Machine-learning estimates, not calculations

Q: What does surrogate r2SCAN give for Pt diffusing interstitially in β-Ga₂O₃ (No. 12) (singly positive)?
A: The migration barrier is 0.56 eV.

Q: What does estimated r2SCAN give for Sb migration by the interstitial mechanism in GaP (F-43m) (zinc-blende, charge -1)?
A: The migration barrier is 0.87 eV.

Task: estimate the ML-r2SCAN result for C migration by the interstitial mechanism in SiO2 (P3221) (α-quartz, charge +2).
Answer: migration barrier 1.93 eV

Q: What does surrogate r2SCAN give for Br migration by the interstitial mechanism in Cu2O (Pn-3m) (cuprite, charge -1)?
A: The migration barrier is 0.53 eV.